Values estimated by a neural network for real and hypothetical materials:

ML-DFT (r2SCAN) gives InV4C3 (space group P63/mmc) a ħω_p,min of 1.51 eV.
ML-DFT (r2SCAN) predicts that NiScY (space group I-42m) has a ħω_p,min of 2.01 eV.
ML-DFT (r2SCAN) predicts that Sc3AsTe2 (space group C2/c) has a ħω_p,min of 2.68 eV.
ML-r²SCAN+rVV10 predicts that Bi3CuTm5 (space group P63/mcm) has a ħω_p,min of 2.14 eV.
ML-DFT (r2SCAN) gives PrMg2Nb3Te6Ru (space group P2/m) a ħω_p,min of 0.78 eV.
ML-DFT (r2SCAN) predicts that Bi2Tl3Zn (space group R-3m) has a ħω_p,min of 4.37 eV.
ML-DFT (r2SCAN) gives ZnIr8 (space group I4/mmm) a ħω_p,min of 4.28 eV.
ML-DFT (r2SCAN) predicts that Rh2IrLa6 (space group P21/c) has a ħω_p,min of 1.73 eV.
ML-DFT (r2SCAN) gives Zr3Se (space group I-4) a ħω_p,min of 1.37 eV.
ML-DFT (r2SCAN) predicts that LaZrPd5P2 (space group P4/mmm) has a ħω_p,min of 2.61 eV.
ML-DFT (r2SCAN) gives CoYSbO (space group P4/nmm) a ħω_p,min of 0.57 eV.
ML-r²SCAN+U predicts that IrCrO4 (space group I41md) has a ħω_p,min of 1.43 eV.
ML-DFT (r2SCAN) predicts that Sn (space group I4/mmm) has a ħω_p,min of 9.19 eV.
ML-DFT (r2SCAN) predicts that Ti3Cu2Ga4 (space group C2/m) has a ħω_p,min of 2.21 eV.
ML-DFT (r2SCAN) gives PtSc3Ge3 (space group C2/m) a ħω_p,min of 2.10 eV.
ML-DFT (r2SCAN) gives SnNi2Cu3Fe2 (space group P4/mbm) a ħω_p,min of 4.46 eV.
ML-DFT (r2SCAN) gives Cu4Mg3C2 (space group P-62m) a ħω_p,min of 3.64 eV.
ML-DFT (r2SCAN) gives Sc3Ag4Ge2 (space group C2/m) a ħω_p,min of 2.54 eV.
ML-DFT (r2SCAN) predicts that AuRh6CrZr2Hf (space group P-3m1) has a ħω_p,min of 2.14 eV.
ML-DFT (r2SCAN) gives InIrAg2Zr4 (space group R-3m) a ħω_p,min of 2.54 eV.
ML-DFT (r2SCAN) predicts that Sc2Ti2Mo (space group I4/m) has a ħω_p,min of 2.16 eV.
ML-DFT (r2SCAN) predicts that Cr3NiAs4 (space group P-3m1) has a ħω_p,min of 2.52 eV.
ML-DFT (r2SCAN) gives RuRh3La2 (space group P63/mmc) a ħω_p,min of 2.91 eV.
ML-r²SCAN+rVV10 gives SrLa5Sb6 (space group C2/m) a ħω_p,min of 2.27 eV.